Estimates from a network trained on simulations for known or invented materials (not calculations).

Formula & Theory & Density [g/cm³] \\
\hline
La–Si–Mg–Ti–O–N glass (14.9 at.% La, 14.9 at.% Si, 9.1 at.% Mg, 2.5 at.% Ti, 43.4 at.% O and 15.2 at.% N) & an ML model of a learned potential & 4.47 \\
amorphous Sb96La4 oxynitride with 8% N & an ML model of a learned potential & 4.94 \\